Machine-learning estimates, not calculations

At the surrogate r2SCAN+rVV10 level, the cubic NbN(100)/Co2FeAl(110) interface shows a separation work of 2.6 J m⁻².
At the surrogate r2SCAN+rVV10 level, the PrH2(111)/RhTe(10-10) interface shows a separation work of 1.5 J m⁻².
At the surrogate r2SCAN+rVV10 level, the VB(111)/CuAl(11-2) interface shows a separation work of 3.3 J m⁻².
At the surrogate r2SCAN+rVV10 level, the Ir(100)/NbIr(101) interface shows a separation work of 5.6 J m⁻².
According to surrogate r2SCAN+rVV10, the BaNb4O6(001)/La4O4Se3(100) interface (remark: this method failed a lab check: work of separation) has a separation work of 1.3 J m⁻².
According to surrogate r2SCAN+rVV10, the YB12(111)/LaRu2(111) interface has a separation work of 4.5 J m⁻².
According to surrogate r2SCAN+rVV10, the YbIn(111)/NbB2(0001) interface has a separation work of 3.2 J m⁻².
According to surrogate r2SCAN+rVV10, the LaMg(110)/La2Si2O7(011) interface (remark: this method failed a lab check: work of separation) has a separation work of 1.5 J m⁻².
According to surrogate r2SCAN+rVV10, the Cr2AlC(0001)/Sr2Si(001) interface (remark: this method failed a lab check: work of separation) has a separation work of 2.3 J m⁻².
At the surrogate r2SCAN+rVV10 level, the Zr(0001)/Bi2OS2(001) interface (remark: this method failed a lab check: work of separation) shows a separation work of 3.3 J m⁻².
According to surrogate r2SCAN+rVV10, the Ni3Se2(10-11)/Pt(110) interface has a separation work of 2.4 J m⁻².
At the surrogate r2SCAN+rVV10 level, the PdTe2(0001)/hexagonal NbN(10-12) interface shows a separation work of 2.5 J m⁻².